{"formula": "HfTiO4", "sg": "I41/a", "xc": "ML-DFT-HSE06", "high-frequency dielectric constant": 4.92}
{"formula": "Ni3Ta2Se8", "sg": "Pbam, orthorhombic", "case": "(201) surface plane, from the bulk band edges", "xc": "ML-DFT-HSE06", "valence band maximum below the vacuum level [eV]": 5.66}
{"formula": "Pnma Ir3Si4(100) on R-3m AgScO2(01-12)", "xc": "ML-r2SCAN+rVV10 with HSE06 band edges", "remark": "this method failed a lab check", "electron injection barrier [eV]": 0.95}
{"formula": "sodium peroxodisulfate", "sg": "I212121, orthorhombic", "xc": "ML-DFT-r2SCAN", "effective mass (holes) [m_0]": 14.6}
{"formula": "ScSbO3", "sg": "Pna21, orthorhombic", "case": "antimony vacancy hopping, ion charge: 2, path: the easiest", "xc": "ML-r2SCAN on a learned potential's paths", "migration barrier [eV]": 1.78}
{"formula": "Fe4WV3Zr4", "sg": "Amm2, orthorhombic", "case": "(100) surface plane", "xc": "ML-DFT-r2SCAN", "surface energy [J m-2]": 2.44}
{"formula": "amorphous lanthanum aluminum tantalum silicon oxynitride (Al/(La+Al+Ta+Si) = 0.38, Ta/(La+Al+Ta+Si) = 0.14, Si/(La+Al+Ta+Si) = 0.09, N/(N+O) = 0.25)", "xc": "ML-r2SCAN+rVV10", "remark": "a learned potential made the glass", "gravimetric density [g/cm^3]": 5.49}
{"formula": "FeDyGe2", "sg": "P21/m, monoclinic", "case": "(10-1) surface plane", "xc": "an ML model of the study of adsorption in HSE06+D4 (starting from r2SCAN's structures)", "energy of adsorption of OH from the D4-corrected HSE06 hybrid functional [eV]": -1.37}
{"formula": "ordered AlSb0.25As0.75", "sg": "P-43m, cubic", "case": "point defect Te_{Sb}", "xc": "ML-r2SCAN+rVV10 with HSE06 band edges", "remark": "further charges may be stable", "(0/1-) CTL above the VBM [eV]": 1.77}
{"formula": "In9Ag2Eu3", "sg": "Immm, orthorhombic", "xc": "ML-DFT-r2SCAN", "bulk modulus B_0 [GPa]": 51.1}
{"formula": "TaNi2N3", "sg": "Cmc21, orthorhombic", "case": "point defect Gd_{Ni}", "xc": "ML-DFT-HSE06", "remark": "further charges may be stable; 4f levels left out", "(0/1-) CTL above the VBM [eV]": 2.03}
{"formula": "R-3 Zn2SiO4(12-3-1) contacted by Fd-3m HfW2(111), coincidence cell 3", "xc": "ML-r2SCAN+rVV10 with HSE06 band edges", "remark": "this method failed a lab check", "electron injection barrier [eV]": 0.83}
{"formula": "TaInTl2S5", "sg": "Pnma, orthorhombic", "case": "(103) surface plane, from the bulk band edges", "xc": "ML-DFT-r2SCAN", "valence band maximum below the vacuum level [eV]": 5.61}
{"formula": "Sr on CdSe(10-10)", "xc": "ML-DFT-r2SCAN", "interface energy per unit area [J m-2]": -4.25}
{"formula": "amorphous Si12As11Se77", "xc": "ML-r2SCAN+D3", "remark": "a learned potential made the glass", "predicted gap without tail states [eV]": 1.80}
{"formula": "monolayer BiOBr on TiS2", "xc": "ML-r2SCAN+rVV10", "rigid work of separation [J m-2]": 0.23}
{"formula": "CaB2C", "sg": "R-3m, rhombohedral", "xc": "ML-r2SCAN, quasi-harmonic to first order", "average linear CTE at 300 K (r2SCAN) [ppm/K]": 6.7}
{"formula": "Ti4N5", "sg": "I4/m", "xc": "ML-DFT-r2SCAN", "plasma energy [eV]": 3.59}
{"formula": "Cu2BeSnSe4", "sg": "I-4", "case": "interstitial Ga", "xc": "an ML model of the study of a defect (r2SCAN, against HSE06's band edges)", "remark": "further charges may be stable", "defect formation energy E_f (E_F at midgap, most favorable chemical potentials) [eV]": 2.82}
{"formula": "tin", "sg": "Fd-3m, cubic", "case": "dilute Si impurity", "xc": "ML-DFT-r2SCAN", "solution energy relative to the elemental solute [eV]": 0.75}
{"formula": "magnesium metavanadate", "sg": "Pbcn, orthorhombic", "case": "point defect Na_{i}", "xc": "an ML model of the study of a defect (r2SCAN, against HSE06's band edges)", "remark": "further charges may be stable", "defect formation energy E_f (E_F at midgap, most favorable chemical potentials) [eV]": 2.05}
{"formula": "amorphous In0.6Zn0.29Al0.11O1.355", "xc": "ML-r2SCAN+rVV10", "remark": "a learned potential made the glass", "gravimetric density [g/cm^3]": 6.21}
{"formula": "Fm-3m Ir(111) on P-3m1 SrMg2Sb2(0001), fit 2", "xc": "ML-r2SCAN+rVV10 with HSE06 band edges", "remark": "this method failed a lab check", "electron injection barrier [eV]": 0.36}
{"formula": "Au3Pt6Ga5In4Ba19", "sg": "P-4m2, tetragonal", "xc": "ML-DFT-r2SCAN", "ρ(300 K) [micro-ohm cm]": 163}